ML-HSE06 + SOC gives InAs/In0.8125Al0.1875P on In0.75Al0.25As(001) (remark: this method failed a lab check) an E<sub>v</sub>(InAs) - E<sub>v</sub>(In<sub>0.8125</sub>Al<sub>0.1875</sub>P) of 0.45 eV.